Values estimated by a neural network (not calculations):

Calculations on Fm-3m ZrB12(100) on R-3m Bi2Te3(0001) with ML-r2SCAN+rVV10 with HSE06 band edges (remark: this method failed a lab check) yield an n-type barrier height of -0.73 eV.
With ML-r²SCAN, we obtain for a-Ti–Hf–Nb–O (12.1 at.% Ti, 10.2 at.% Hf, 9.5 at.% Nb and 68.3 at.% O) (remark: a learned potential made the glass) a static dielectric constant ε_0 of 23.5.
Calculations on a WSi2 contact to ZnO (0001) with ML-r2SCAN with HSE06 band edges (remark: this method failed a lab check) yield an n-type barrier height of -0.57 eV.
Calculations on amorphous SiO2/HfO2 with a mixed-oxide dipole layer (75% Tl, 25% Hg) with ML-r²SCAN (remark: a learned potential made the glass; this method failed a lab check; the HfO2 is largely crystalline) yield a change in threshold voltage of -1.072 V.
With ML-r²SCAN, we obtain for amorphous Ge0.65Ti0.24Si0.11O2 (remark: a learned potential made the glass) a static dielectric constant ε_0 of 7.27.
Calculations on a vacancy on the S sublattice in BaNiS2 (space group Cmcm) with ML-HSE (remark: further charges may be stable) yield a (0/+) CTL above the VBM of 0.82 eV.
Calculations on CsMoF6 (space group Immm) with ML-r2SCAN+U yield a conduction-band effective mass of 19.1 m_e.
Calculations on a neutral vacancy on the Se sublattice in Li2Ag4Te2Se (space group P-3m1) (Se-rich) with ML-r²SCAN yield a formation energy of 2.46 eV.